Surrogate-model predictions

CsCl-type TmTl(110) on tetragonal PdHg(101) was studied in ML-estimated r²SCAN+rVV10, where its work of separation per unit area equals 2.2 J/m^2.